Crystal  Space group  Theory  ε<sub>s</sub>
SrCu<sub>2</sub>SiS<sub>4</sub>  I-42m  ML-r2SCAN  10.7
LiSr2Fe2N3  C2/c  ML-r²SCAN and HSE06  14.3
NaCdBO3  P-1  ML-r2SCAN  7.1
NdSnO<sub>4</sub>  C2/c  ML-r2SCAN  14.8
La<sub>2</sub>AlN<sub>3</sub>  C2/c  ML-r2SCAN  36.0
Ga<sub>5</sub>P<sub>3</sub>Se<sub>2</sub>Te  Pmm2  ML-r2SCAN  11.6
Al<sub>5</sub>P<sub>3</sub>S<sub>3</sub>  Pmm2  ML-HSEsol  8.1
Ba<sub>2</sub>BiUS<sub>6</sub>  C2/m  ML-r2SCAN  29.2
AlN<sub>2</sub>H<sub>4</sub>Te  P-6  ML-r²SCAN and r²SCAN+rVV10  6.6
LiTaWO6  R3  ML-r2SCAN  42.8
CaRu<sub>2</sub>O<sub>5</sub>  Pc  ML-r²SCANh  21.8
DyRbSe<sub>2</sub>  P-42<sub>1</sub>m  ML-r²SCAN and r²SCAN+rVV10  11.7
RbPdF5  Imma  ML-r²SCAN and HSE06  5.26
Cu<sub>2</sub>GeO<sub>3</sub>  Cc  ML-r2SCAN  10.6
Si<sub>2</sub>SnP<sub>6</sub>Cl<sub>24</sub>O<sub>9</sub>  Cmc2<sub>1</sub>  ML-r2SCAN  4.20
Sr<sub>2</sub>MgP<sub>2</sub>  Cmc2<sub>1</sub>  ML-r²SCAN and r²SCAN+rVV10  13.4
Cs2CrPu3O12  R-3m  ML-r2SCAN  17.2
CaVP<sub>2</sub>O<sub>7</sub>  P-1  ML-r²SCAN+U and HSE06  7.7
Sr2SiS4  P21/c  ML-r²SCAN and r²SCAN+rVV10  11.7
CdAg<sub>2</sub>MoF<sub>8</sub>  P2/m  ML-r2SCAN  8.1
K2Zn21Se22  P-4m2  ML-r²SCAN and r²SCAN+rVV10  10.1
Mg<sub>2</sub>Ge<sub>2</sub>AsP<sub>3</sub>  C2  ML-r²SCAN and r²SCAN+rVV10  10.9
Ce<sub>2</sub>N<sub>2</sub>S  P-3m1  ML-r2SCAN  32.4
GdZrSbO<sub>6</sub>  P-31c  ML-r2SCAN  17.0
Zn2AuPN4  Pmn21  ML-r2SCAN  12.9
Ag<sub>7</sub>Cu(P<sub>2</sub>O<sub>7</sub>)<sub>4</sub>  C2  ML-r²SCAN, with HSE06's ε∞  10.9
Cu5FeRh6O13  Pmn21  ML-PBEsol+U  14.6
ZnSbPS  R3m  ML-r2SCAN  12.9
AgAuF<sub>5</sub>  P-1  ML-r2SCAN  6.6
Ba2NdBiO6  P21/c  ML-r2SCAN  23.3
CdIn2S4  I-4  ML-HSEsol  8.6
GaRhO<sub>3</sub>  R-3  ML-r2SCAN  13.4